# Predictions of a model fitted to DFT for known or invented materials

ML-r²SCAN run on tribarium tungstate (Ba₃WO₆) (space group P2₁/c, #14), (010) surface, from the bulk band edges finished: ionization potential = 5.38 eV
ML-HSE run on (101) Ba₂Hf₃O₈ surface (space group C2/m, #12), from the bulk band edges finished: ionization potential = 6.69 eV
ML-r2SCAN+rVV10 run on sodium ferrate(IV) (Na₄FeO₄) (space group P1̄, #2), (010) surface, from the bulk band edges finished: ionization potential = 3.45 eV
ML-HSE run on AlO(NO₃) (space group Pcca, #54), (101) surface, from the bulk band edges finished: ionization potential = 9.20 eV
ML-r²SCAN run on (101) C₁₅H₂₁NO₃ surface (space group P2₁, #4), from the bulk band edges finished: ionization potential = 5.63 eV
ML-HSE run on (100) Zr₃WN₆ surface (space group Cmc2₁, #36), from the bulk band edges finished: ionization potential = 5.25 eV
ML-r²SCAN run on (001) αII-vanadium oxyphosphate surface, from the bulk band edges finished: ionization potential = 8.44 eV
ML-HSE run on (111̄) YBiSO₆ surface (space group P1, #1), from the bulk band edges finished: ionization potential = 7.53 eV
ML-r²SCAN run on GdSc3O6 (space group Ibca), (011) surface, from the bulk band edges finished: ionization potential = 5.56 eV
ML-r²SCAN run on SrTiN2 (space group P21/c), (10-2) surface, from the bulk band edges finished: ionization potential = 3.20 eV
ML-r²SCAN run on KNa2AuO2 (space group Pnnm), (101) surface, from the bulk band edges finished: ionization potential = 2.74 eV
ML-r²SCAN run on (131) Na₂CuO₂ surface (space group C2/m, #12), from the bulk band edges finished: ionization potential = 3.55 eV
ML-r2SCAN+rVV10 run on (0001) YAgTeSe surface (space group R3̄m, #166), from the bulk band edges finished: ionization potential = 5.38 eV
ML-HSE run on (001) YCrO₄I surface (space group C2/m, #12), from the bulk band edges finished: ionization potential = 7.03 eV
ML-HSE run on V2Ag8GeSe8S3 (space group Pca21), (012) surface, from the bulk band edges finished: ionization potential = 6.04 eV
ML-HSE run on (001) K₃TaSe₄ surface (space group Pnma, #62), from the bulk band edges finished: ionization potential = 4.93 eV